A fitted model's guesses for known or invented materials (not first-principles results)

Au8Ca(101) (I4/mmm, No. 139) / ML-r2SCAN / adsorption energy of OOH by r2SCAN 3.20 eV
ZrPbBe2P4(100) (I-4, No. 82) / an ML model of the study of adsorption in HSE06 (starting from r²SCAN's structures) / adsorption energy of S by HSE06 -1.59 eV
SnRhCoMg(111) (F-43m, No. 216) / ML-RPBE / adsorption energy of H by RPBE -0.56 eV
Ta4Mo3S14 (R3), (11-23) surface / ML-RPBE / adsorption energy of C by RPBE 3.44 eV
Pd2CuAs3 (P6322), (0001) surface / ML-RPBE / adsorption energy of N by RPBE 1.62 eV
Au2Co13Hf3La7C2(10-10) (P6/mmm, No. 191) / ML-r2SCAN / adsorption energy of F by r2SCAN -2.75 eV
CuZn3Mn20O32(001) (I-4m2, No. 119) / an ML model of the study of adsorption in HSE06+D4 (starting from r²SCAN's structures) / adsorption energy of OH by HSE06+D4 0.78 eV
Y2RhLa(010) (Cmcm, No. 63) / ML-RPBE / adsorption energy of S by RPBE -3.34 eV
MnSb4(001) (I4/mmm, No. 139) / ML-RPBE / adsorption energy of OH by RPBE 0.64 eV
Gd2GaSn2 (P4/mbm), (100) surface / an ML model of the study of adsorption in HSE06+D4 (starting from r²SCAN's structures) / adsorption energy of O by HSE06+D4 -1.95 eV
Ga2NaCsO4(11-26) (R-3m, No. 166) / ML-RPBE / adsorption energy of S by RPBE 0.21 eV
Cu3Nb2(001) (I4/mmm, No. 139) / ML-RPBE / adsorption energy of O by RPBE -0.26 eV
Au2SrO4(121) (Pnma, No. 62) / ML-RPBE / adsorption energy of N by RPBE 1.56 eV
In4Au3La(100) (P4/mmm, No. 123) / ML-RPBE / adsorption energy of H by RPBE -0.02 eV
Al15WC8(01-11) (P3m1, No. 156) / an ML model of the study of adsorption in HSE06+D4 (starting from r²SCAN+rVV10's structures) / adsorption energy of COOH by HSE06+D4 -2.33 eV
Gd2Rh3 (Cmcm), (010) surface / ML-RPBE / adsorption energy of C by RPBE 1.90 eV
GaCo2Ta2As(100) (I-42d, No. 122) / ML-RPBE / adsorption energy of H by RPBE -0.83 eV
VCu4S4(001) (I-42m, No. 121) / ML-RPBE / adsorption energy of H by RPBE 0.47 eV
SnAuSb2(101) (Cmmm, No. 65) / an ML model of the study of adsorption in HSE06 (starting from r²SCAN's structures) / adsorption energy of OH by HSE06 0.34 eV
InSc2Sb(010) (Cmcm, No. 63) / ML-RPBE / adsorption energy of H by RPBE 0.31 eV
Cd2ZnY(010) (Cmcm, No. 63) / ML-RPBE / adsorption energy of N by RPBE -0.68 eV
Au3Ag4Li12NaS16(01-11) (P-3m1, No. 164) / ML-RPBE / adsorption energy of N by RPBE 1.65 eV
Pd7Cu5(310) (C2/m, No. 12) / ML-RPBE / adsorption energy of H by RPBE -0.38 eV
Ge2Te(010) (Cmcm, No. 63) / ML-RPBE / adsorption energy of N by RPBE 2.01 eV